# Machine-learning estimates for real and hypothetical materials

Compound	Space group	System	Functional	Result
Li5In4	P-3m1	-	ML-r²SCAN	hyperbolic window width 0.000 eV
Ag₂SbAlS₄	Pmn2₁	evaluated at temperature T = 300 K	ML-r²SCAN	wavenumber below which vibrational modes carry 90% of the heat current 113 cm^-1
Nb₄GaSnN₂	P6̄m2	-	ML-r²SCAN	wavelength of the reflectance dip 577 nm
Ag₇PuSe₆	R3	-	ML-r²SCAN	atomic volume 23.1 Å³ per atom
Ca₃Al₃SiTaO₁₂	Ia3̄	-	ML-HSE06	density ρ 4.57 g cm⁻³
Tl₂NiAsCl₆	P1̄	-	ML-r2SCAN+U	energy offset of the next same-spin conduction band 1.17 eV
LiGaSnBi4S9	P21/m	-	ML-r2SCAN+rVV10	bulk modulus 34 GPa
Pd₈PtCu₂	C2/m	-	ML-r²SCAN	elastic constant C12 163 GPa
Zn₀.₅Mg₀.₅S₀.₃₇₅Se₀.₆₂₅/Al₀.₅₆₂₅Ga₀.₄₃₇₅As, coherently strained to (110)-oriented GaAs	-	-	ML-HSE06+SOC	predicted energy gap of Zn₀.₅Mg₀.₅S₀.₃₇₅Se₀.₆₂₅ 3.13 eV
Ni2MoGa	P4/mmm	-	ML-r²SCAN	atomic volume 12.3 Å³ per atom
Ca₂AgIn₈	P4/mmm	-	ML-r²SCAN	modulus of elasticity 49.0 GPa
Sr₃Ca₈CdNi₁₂As₁₆	P4̄m2	-	ML-r²SCAN	reflectance at 633 nm 44.0 %